These calculated values have been blurred a little, so none is exact

At the approximate r2SCAN level, migration of the Ta interstitial in rhombohedral yttrium oxyfluoride [R-3m, no. 166] (doubly positive, unpaired electrons: 1) (remark: In r2SCAN the search met a form with two or more host atoms on other elements' sites, 2.2 eV under the path's top) shows a migration energy for two-dimensional diffusion in the (0 0 1) plane of 4.64 eV.
At the approximate HSE06 level, the (Y_Zr–Ta_Zr) defect complex in monoclinic zirconia [P2_1/c, no. 14] shows a charge-state transition level (0/+) referenced to the VBM of 0.6 eV.
At the approximate HSE06 level, the (H_i–Sb_Ge) defect complex in germanium shows an association energy for neutral pair from neutral constituents (positive means attraction) of 0.73 eV.
At the approximate HSE06 level, the (Mn_Ga–Mg_Ga) defect complex in gallium nitride shows an association energy for E_F at the CBM (positive means attraction) of -0.99 eV.
According to approximate HSE06, the (Zr_Y–Al_Y) defect complex in cubic yttrium oxide has a charge-state transition level (-/0) under the CBM of 0.75 eV.
According to approximate HSE06, Al on Hf's site next to interstitial Cu in monoclinic HfO2 [P21/c] has an association energy for neutral pair from neutral constituents (positive means attraction) of 5.14 eV.
According to approximate HSE06, N on O's site next to N on O's site in anatase TiO2 [I41/amd] (remark: N_O–N_O(+8) has rearranged away from the named sites; N_O–N_O(+8) may not be converged; N_O–N_O(+6) may not be converged; a level of N_O–N_O may be missing) has a charge-state transition level (6+/8+) under the CBM of 3.24 eV.
At the approximate HSE06 level, O on C's site next to interstitial H in 4H-SiC [P63mc] shows an association energy for O_C (q = +2) + H_i (q = -1) → (O_C–H_i) (q = +1) (positive means attraction) of 2.37 eV.
According to approximate HSE06, the (Vac_Zn–Sn_In) defect complex in IGZO [P2/m, no. 10] (ordered alloy phase) (remark: the host may rearrange around Sn_In–v_Zn(+1); Sn_In–v_Zn can rearrange into a lower defect; the host may rearrange around v_Zn(+1); a lower state of v_Zn(+1) may be missing) has an association energy for E_F at the VBM (positive means attraction) of -1.32 eV.
At the approximate HSE06 level, Be on Ga's site next to Li on Ga's site in β-Ga2O3 [C2/m] (remark: the host may rearrange around Be_Ga–Li_Ga(+1)) shows an association energy for Be_Ga (q = 0) + Li_Ga (q = +1) → (Be_Ga–Li_Ga) (q = +1) (positive means attraction) of 0.3 eV.
At the approximate HSE06 level, C on O's site next to Mg on Al's site in alpha-Al2O3 [R-3c] shows an association energy for C_O (q = +1) + Mg_Al (q = -1) → (C_O–Mg_Al) (q = 0) (positive means attraction) of 0.29 eV.
At the approximate HSE06 level, the (F_i–Zn_Si) defect complex in silicon shows an association energy for E_F at the CBM (positive means attraction) of 1.08 eV.